Machine-learning estimates, not calculations

Formula; Space group; Case; Functional; Result
YOF; R-3m; -2 state of substitutional Fe on the Y sublattice diffusing with a Y vacancy, rhombohedral; estimated HSE06; hopping barrier for long-range diffusion 3.05 eV
CuAu-type InGaAs2; -; complex of calcium replacing an indium atom and sulfur in place of one arsenic atom, an ordered alloy; ML-estimated HSE06; binding energy for E_F pinned at the conduction band's bottom 0.67 eV
3C-SiC; -; As on C's site next to Be on Si's site; estimated HSE06; pair binding energy for a Fermi level at mid-gap 1.85 eV
wurtzite AlN; P63mc; first-neighbour pair formed by a single Mn atom replacing Al and an interstitial H atom; ML-predicted HSE06; binding energy of the neutral pair 3.09 eV